These calculated values have been blurred a little, so none is exact

{"formula": "wurtzite GaN", "sg": "P63mc", "case": "O_N-C_N", "xc": "approximate HSE06", "transition level above valence band (+1/0) [eV]": 0.11}
{"formula": "CaF2", "sg": "Fm-3m", "case": "La on Ca's site next to La on Ca's site", "xc": "approximate HSE06", "remark": "the host may rearrange around La_Ca–La_Ca(-1)", "transition level above valence band (0/-1) [eV]": 8.27}